RbAg₂ZrSe₄ (P1̄) by ML-DD-r2SCANH with spin-orbit coupling => predicted energy band gap 0.95 eV
amorphous Si48Nb29Ca18Ba5 oxide by ML-r2SCAN+rVV10 (remark: a learned potential made the glass) => gravimetric density 3.34 g/cm^3
InSnSb(213̄0) slab (P6₃mc) by ML-r2SCAN+rVV10 => WF 4.21 eV
TiAl(101) on NiGe(210) (MnP structure) by ML-r2SCAN+rVV10 (remark: this method failed a lab check) => interfacial work of separation 2.91 J/m2
a-ZnO-SiO₂-HfO₂ (21 mol% SiO₂ and 4 mol% HfO₂, balance ZnO) by ML-r2SCAN+rVV10 (remark: a learned potential made the glass) => formation energy -2.08 eV/atom
Pt12Al3Sb (P4/mmm) by ML-r²SCAN => predicted energy band gap 0.00 eV
CaSc₂N₃(0 1 0) slab (Pnma) by ML-r²SCAN => surface energy σ 0.88 J/m2
Bi₂S₃ bilayer by ML-r2SCAN+rVV10 (remark: this method failed a lab check) => work of adhesion 0.271 J/m2
Na5Dy7Al3O9F17 (P4/mnc) by ML-HSE => high-frequency dielectric constant 2.57
Ba₃AlS₄Cl (Pnma) by ML-r2SCAN and r2SCAN+rVV10 => static k value 12.4
In(101) on IrO2(110) (rutile structure) by ML-r2SCAN+rVV10 (remark: this method failed a lab check) => interfacial work of separation 2.40 J/m2
RuAs₂(101) [Pnnm]/GdTaO₄(010) [P2/c] stack by ML-r2SCAN+rVV10 (remark: this method failed a lab check) => interfacial work of separation 0.75 J/m2
In on ZnSe(001) by ML-r²SCAN => interface energy -0.02 J/m2
BeGeSb2 (P1), (01-1) surface by ML-RPBE => H adsorption energy (RPBE) 0.03 eV
In₂AsP (P4̄m2), As on the In site, under the most favorable growth conditions for the defect by ML-r2SCAN with HSE06 band edges (remark: further charges may be stable) => formation energy (EF = Eg/2) 1.29 eV
Be5Te3Se2 (I-4m2), (001) surface by ML-r²SCAN => surface energy σ 0.67 J/m2
P63/mmc Ti2AlN(0001) on Fm-3m CaSe(100) by ML-r2SCAN+rVV10 with HSE06 band edges (remark: this method failed a lab check) => n-type Schottky barrier height 0.08 eV
Ru3Ta on amorphous Al2O3 by ML-r²SCAN (remark: a learned potential made the glass) => unrelaxed work of separation 1.98 J/m2
SrHfF6 (Fm-3m), (100) surface, from the bulk band edges by ML-HSE => ionization potential (IP) 11.06 eV
Sr₂ZnSn₂ (C2/m) by ML-r²SCAN => shear modulus G 28.0 GPa
LiAlSiS4 (Pc) by ML-r2SCAN+rVV10 => shear modulus G 19.3 GPa
Na₃Bi₂InS₆(2 0 1̄) slab (C2/m), from the bulk band edges by ML-HSE => ionization potential (IP) 5.20 eV
ZnSiO₂ (P1), neutral vacant Si site, Si-rich chemical potentials by ML-r²SCAN => formation energy E_f 2.30 eV
BaCoF₅ (C2/c) by ML-HSE => high-frequency dielectric constant 2.33
Ge₆SiO₈ (P1), Si hopping between interstitial positions, ion charge: 2, path: the easiest by ML-HSE06 on a learned potential's paths => barrier height for migration 1.23 eV
ZrRu₂ on top of GaAs(001) by ML-r2SCAN with HSE06 band edges (remark: this method failed a lab check) => n-type Schottky barrier height 0.52 eV
titanium (Ti) (P6₃/mmc), isolated Hf solute atom by ML-r²SCAN => solution enthalpy referenced to the pure solute element 0.19 eV
Ca₃Ga₂Sn₃O₁₂ (I4̄2d), vacancy-mediated Sn self-diffusion, ion charge: 2, path: the easiest by ML-r2SCAN on a learned potential's paths => barrier height for migration 1.96 eV
C₁₀H₁₀Br₂Cl₄N₂O₂U (C2/m) by ML-HSE => predicted energy band gap 3.73 eV
Ba₃Zn₂Hg₄Se₉ (Immm) by ML-r2SCAN+rVV10 => predicted energy band gap 1.15 eV
β-Al0.75Ga1.25O3/β-AlIn0.5Ga0.5O3 on β-Al0.5Ga1.5O3(010) by an ML model of a dielectric-dependent hybrid with spin–orbit coupling (remark: this method failed a lab check) => ΔEc (second layer relative to the first layer) -0.83 eV
Sr₇Cu₄Tc₆O₂₁ (P2/c) by ML-r2SCAN+U and HSE06 => high-frequency dielectric constant 6.04